Q: What does ML-r2SCAN+U give for SrCrTaO<sub>5</sub> (strontium chromium tantalum oxide) [C2/c]?
A: The effective mass (holes) is 5.1 mₑ.

Q: What does ML-r2SCAN give for a neutral oxygen monovacancy in In<sub>2</sub>WO<sub>6</sub> (indium tungsten oxide) [P2/c] (at the O-rich extreme)?
A: The E<sub>f</sub> is 4.40 eV.

Q: What does ML-r2SCAN give for HfSiO<sub>4</sub> with a crystalline W<sub>3</sub>PtN<sub>4</sub> metal gate (remark: a learned potential made the glass; this method failed a lab check)?
A: The WF_eff is 5.10 eV.

Q: What does ML-r2SCAN+rVV10 give for amorphous Al72Hf14Nb14 oxide (remark: a learned potential made the glass)?
A: The Young modulus is 149 GPa.

Q: What does ML-r2SCAN give for Ba<sub>3</sub>MgPbS<sub>8</sub> (barium magnesium lead sulfide) [R-3m] (at 300 kelvin)?
A: The κ<sub>lat</sub> without phonon-isotope scattering is 1.23 W m⁻¹ K⁻¹.

Task: estimate the ML-r2SCAN result for a (-1 1 1) slab of La<sub>3</sub>ScMn<sub>2</sub>Cu<sub>6</sub> intermetallic [P-1].
Answer: E<sub>surf</sub> 1.10 J/m^2

Task: estimate the ML-r2SCAN+rVV10 with HSE06 band edges result for Pb(111) on top of Zr-terminated orthorhombic perovskite-structured SrZrO<sub>3</sub>(101).
Answer: φ<sub>Bn</sub> 1.97 eV

Task: estimate the ML-r2SCAN, quasi-harmonic to first order result for Ni<sub>3</sub>Te<sub>4</sub> (nickel telluride) [P-3m1].
Answer: α<sub>V</sub>/3 at 300 K (r2SCAN) 14.5 ppm/K